Neural-network predictions for known or invented materials (not first-principles results).

| Compound | Symmetry | Theory | Longitudinal sound speed [km/s] |
|---|---|---|---|
| Ti2IrPdCu2Ga2 | P-4m2 | ML-r2SCAN meta-GGA | 4.76 |
| Mn3Fe4Co9 | P-1 | ML-r2SCAN meta-GGA | 6.18 |
| Ti3Nb4Ni4 | C2/m | ML-r2SCAN meta-GGA | 5.64 |
| EuMn2Ag4Sb5 | I41/amd | ML-r2SCAN meta-GGA | 3.47 |
| Cu2In2O5 | Pna21 | ML-r2SCAN meta-GGA | 5.84 |
| Cr18Co3IrPt4Au | C2/m | ML-r2SCAN meta-GGA | 5.00 |
| Ba2O3AuGe4 | P-4m2 | ML-r2SCAN meta-GGA | 3.96 |
| Nb2Al4Ir | C2/m | ML-r2SCAN meta-GGA | 6.18 |
| ordered HfS0.75Se0.25 | Cmmm | ML-r2SCAN meta-GGA | 4.51 |
| SnScSb | P4/nmm | ML-r2SCAN+rVV10 | 4.21 |
| HfPtAg | P4/nmm | ML-r2SCAN meta-GGA | 4.09 |
| Y8Zr20Ge7Bi12H | P3m1 | ML-r2SCAN meta-GGA | 4.51 |
| Nb5Pd4Ge4 | I4/m | ML-r2SCAN meta-GGA | 5.44 |
| Mg2Zn2Ga4Pd | R3 | ML-r2SCAN meta-GGA | 4.25 |
| Y3RuB7 | Cmcm | ML-r2SCAN meta-GGA | 8.16 |
| CoGe14Rh | Amm2 | ML-r2SCAN meta-GGA | 5.03 |
| Ba7Ca2Al7In3Sn24 | P-4m2 | ML-r2SCAN meta-GGA | 3.56 |
| Ag2CoFeO4 | R-3m | ML-r2SCAN+U | 5.74 |
| gadolinium oxychloride | Pnma | ML-r2SCAN+rVV10 | 4.18 |
| Sc6Zn5Ge | Cmmm | ML-r2SCAN meta-GGA | 5.43 |
| BaPtSi | P63/mmc | ML-r2SCAN meta-GGA | 3.75 |
| MgAl3Ga6Fe15 | I4mm | ML-r2SCAN meta-GGA | 5.44 |
| NaBa3Eu3Si6O20 | Ama2 | ML-r2SCAN meta-GGA | 5.62 |
| W3N2 | R-3c | ML-r2SCAN meta-GGA | 6.04 |